Predictions of a model fitted to DFT for real and hypothetical materials:

ML-r²SCAN predicts that ZnCo₄S₅ in I-4m2 has a bulk elastic modulus of 76 GPa.
ML-r2SCAN+D4 predicts that FeSbIrPdSe5 in Pnma has a bulk elastic modulus of 71 GPa.
ML-r²SCAN gives VSnAl in I4/mmm a bulk elastic modulus of 89 GPa.
ML-r2SCAN+rVV10 predicts that Ca₂MgSc₅Ru₆ in P-6m2 has a bulk elastic modulus of 89 GPa.
ML-r²SCAN predicts that BaMgCoNi₂ in P4/mmm has a bulk elastic modulus of 62 GPa.
ML-r2SCAN+U gives KCd₇YCu₇F₃₂ in P2 a bulk elastic modulus of 84 GPa.
ML-r²SCAN gives KCr4S8 in P-6m2 a bulk elastic modulus of 27.1 GPa.
ML-r²SCAN predicts that La₄IrAg₃ in P4/mmm has a bulk elastic modulus of 62 GPa.
ML-r2SCAN+U predicts that SrV(MnO₄)₂ in C2/m has a bulk elastic modulus of 65 GPa.
ML-r²SCAN predicts that HfPt₆Zn₅ in Cmmm has a bulk elastic modulus of 199 GPa.
ML-r2SCAN+rVV10 predicts that LiBa₂SnO in P4/mmm has a bulk elastic modulus of 41.9 GPa.
ML-r2SCAN+rVV10 gives Ag3NbTe2Se2 in Cmm2 a bulk elastic modulus of 23.4 GPa.
ML-r²SCAN predicts that PdAu₃In in Cmme has a bulk elastic modulus of 139 GPa.
ML-r²SCAN predicts that Ti₄PdCu in Cmmm has a bulk elastic modulus of 143 GPa.
ML-r2SCAN+rVV10 gives Ho₃Te₂ in R-3m a bulk elastic modulus of 64 GPa.
ML-r²SCAN gives Y2ZrSe5 in Pnma a bulk elastic modulus of 77 GPa.
ML-r²SCAN predicts that Ba₃Ag₂ in C2/c has a bulk elastic modulus of 16.9 GPa.
ML-r²SCAN gives PrRh₂Ga₂ in P4/nmm a bulk elastic modulus of 133 GPa.
ML-r2SCAN+U predicts that Ca₃Co₂O₄F₂ in I4/mmm has a bulk elastic modulus of 118 GPa.
ML-r²SCAN gives MgVN2 in R-3m a bulk elastic modulus of 230 GPa.
ML-r²SCAN predicts that Y2Pt2Ga in C2/c has a bulk elastic modulus of 115 GPa.
ML-r2SCAN+rVV10 predicts that Au₈WTcSc₆F₄₈ in P-1 has a bulk elastic modulus of 31.5 GPa.
ML-r²SCAN gives Cu₄Ta₂O₉ in P-3c1 a bulk elastic modulus of 162 GPa.
ML-r2SCAN+rVV10 predicts that Bi₄PS₄N₃F₂₄ in Pa-3 has a bulk elastic modulus of 29.5 GPa.
ML-r²SCAN predicts that Sr₈Zn₂Ga₃Ni₃S₁₉ in Cmm2 has a bulk elastic modulus of 53 GPa.
ML-r²SCAN predicts that Zr5H6O4 in I4/mmm has a bulk elastic modulus of 177 GPa.
ML-r2SCAN+rVV10 gives OsPTe in P2₁/c a bulk elastic modulus of 167 GPa.
ML-r²SCAN predicts that In4SiSb2Te in I-4 has a bulk elastic modulus of 44.5 GPa.
ML-r²SCAN predicts that MgGa3Ru4(ScO3)8 in R-3 has a bulk elastic modulus of 208 GPa.
ML-r2SCAN+rVV10 gives TbScIn₁₄Pd₈ in Cmcm a bulk elastic modulus of 99 GPa.
ML-r²SCAN gives BaNaAs₅RuO₁₆ in Cmcm a bulk elastic modulus of 108 GPa.
ML-r²SCAN predicts that LaCa₄Au₅ in P4/mmm has a bulk elastic modulus of 60 GPa.